Estimates from a network trained on simulations for possibly hypothetical materials

Crystal & Method & Remark & Result \\
\hline
In0.0625Ga0.9375Sb/AlAs0.75Sb0.25 on In0.4375Al0.5625As(001) & ML-HSE06 + spin-orbit coupling & this method failed a lab check & band offset CBM(AlAs0.75Sb0.25) − CBM(In0.0625Ga0.9375Sb) -0.13 eV \\
CdS1−xSex (x = 0.4375)–GaSb heterointerface, strained to InP (001) & ML-HSE06 + spin-orbit coupling & this method failed a lab check & band offset CBM(GaSb) − CBM(CdS0.5625Se0.4375) 0.85 eV \\
InxGa1−xSb (x = 0.25)–In0.0625Al0.9375As0.25Sb0.75 heterointerface, strained to GaSb (001) & ML-HSE06 + spin-orbit coupling & this method failed a lab check & band offset CBM(In0.0625Al0.9375As0.25Sb0.75) − CBM(In0.25Ga0.75Sb) 0.44 eV \\
In0.0625Ga0.9375As0.875Sb0.125–InxAl1−xP (x = 0.5) heterointerface, strained to GaAs (110) & ML-HSE06 + spin-orbit coupling & this method failed a lab check & band offset CBM(In0.5Al0.5P) − CBM(In0.0625Ga0.9375As0.875Sb0.125) 0.18 eV \\
In0.5625Al0.1875Ga0.25As–In0.1875Al0.0625Ga0.75Sb heterointerface, strained to GaSb (001) & ML-HSE06 + spin-orbit coupling & this method failed a lab check & band offset CBM(In0.1875Al0.0625Ga0.75Sb) − CBM(In0.5625Al0.1875Ga0.25As) 0.63 eV \\
InAs0.3125P0.6875/Hg0.3125Mg0.6875S0.875Te0.125 on InP(001) & ML-HSE06 + spin-orbit coupling & this method failed a lab check & band offset CBM(Hg0.3125Mg0.6875S0.875Te0.125) − CBM(InAs0.3125P0.6875) 0.19 eV \\
InxGa1−xAs (x = 0.625)–In0.4375Al0.1875Ga0.375As0.6875Sb0.3125 heterointerface, strained to In0.81Al0.19As (001) & ML-HSE06 + spin-orbit coupling & this method failed a lab check & band offset CBM(In0.4375Al0.1875Ga0.375As0.6875Sb0.3125) − CBM(In0.625Ga0.375As) 0.40 eV \\
InxAl1−xP (x = 0.75)–InAs heterointerface, strained to InP (001) & ML-HSE06 + spin-orbit coupling & this method failed a lab check & band offset CBM(InAs) − CBM(In0.75Al0.25P) -0.81 eV \\